The following values are all machine-learning estimates of the named functional's results, rather than calculations or measurements. Some random noise has been added.

Method: estimated HSE06; property: pairing energy (isolated neutral defects minus neutral pair, positive if bound); structure: the F_i defect as a nearest neighbour of an interstitial Ta atom in GaSb (F-43m); value: about 1.1 eV.
The neutral-pair binding energy obtained with estimated HSE06 for an interstitial Mn atom next to one Mn atom in an interstitial position in ZnSe is 2.18 eV.
This section concerns a complex of substitutional Au on the Si site and an interstitial vanadium atom at nearest-neighbour separation in α-quartz SiO2, whose binding energy (drop in energy from two distant neutral defects to one neutral pair) in estimated HSE06 is about 8.46 eV.
Within estimated HSE06, the pair binding energy for zinc-blende GaSb containing Cu substituting for Ga and the vanadium interstitial as nearest neighbours (remark: all defects neutral) comes to about 1.8 eV.
